Surrogate-model predictions

Compound & Symmetry & Case & Method & Remark & Result \\
\hline
wurtzite GaN & P63mc & Ta on Ga's site next to Zn on Ga's site & estimated HSE06 & shallow levels aren't counted & (0/+) charge transition level above the VBM 2.96 eV \\
beta-trisilicon tetranitride & - & hydrogen interstitial next to the lithium interstitial & surrogate HSE06 & shallow levels aren't counted & (2−/0) charge transition level above the VBM 5.43 eV \\
HfO$_2$ (hafnium dioxide) & Pca2$_1$, orthorhombic & lutetium on the hafnium site next to magnesium on the hafnium site & ML-HSE06 & shallow levels aren't counted & (3−/−) charge transition level above the VBM 1.57 eV \\
bixbyite In2O3 & Ia-3 & Mn on In's site next to interstitial H & ML-predicted HSE06 & shallow levels aren't counted & (2+/3+) charge transition level above the VBM 0.17 eV \\
rock-salt magnesia & - & scandium on the magnesium site next to the beryllium interstitial & surrogate HSE06 & shallow levels aren't counted & (+/3+) charge transition level above the VBM 4.65 eV \\
monoclinic gallia & - & silicon on the gallium site next to the beryllium interstitial & ML-estimated HSE06 & shallow levels aren't counted & (+/3+) charge transition level above the VBM 3.75 eV \\
w-aluminium nitride & - & chlorine on the nitrogen site next to zirconium on the aluminum site & ML-estimated HSE06 & shallow levels aren't counted & (0/+) charge transition level above the VBM 5 eV \\
wurtzite ZnO & P63mc & Sr on Zn's site next to a vacancy of Zn & estimated HSE06 & shallow levels aren't counted & (2−/−) charge transition level above the VBM 1.24 eV \\
zircon-type ZrSiO$_4$ & - & nickel on the zirconium site next to the nickel interstitial & ML-HSE06 & shallow levels aren't counted & (2+/3+) charge transition level above the VBM 0.1 eV \\
hexagonal lanthanum(III) oxide & P$\bar{3}$m1, trigonal & nitrogen on the oxygen site next to the manganese interstitial & ML-predicted HSE06 & shallow levels aren't counted & (2−/−) charge transition level above the VBM 4.58 eV \\
cubic yttrium(III) oxide & Ia$\bar{3}$, cubic & chlorine on the oxygen site next to nitrogen on the oxygen site & ML-estimated HSE06 & shallow levels aren't counted & (−/0) charge transition level above the VBM 5.33 eV \\
alpha-quartz silicon dioxide & P3$_2$21, trigonal & gallium on the silicon site next to antimony on the silicon site & ML-HSE06 & shallow levels aren't counted & (0/+) charge transition level above the VBM 0.58 eV \\